Task: estimate the ML-r²SCAN+rVV10 result for Bi(0001) on TiN(110) (rock salt structure) (remark: this method failed a lab check).
Answer: ideal work of separation 1.18 J/m^2

Task: estimate the ML-r2SCAN meta-GGA result for a (0001)-oriented surface of PrGaO3 (R-3c).
Answer: E_surf 1.47 J/m^2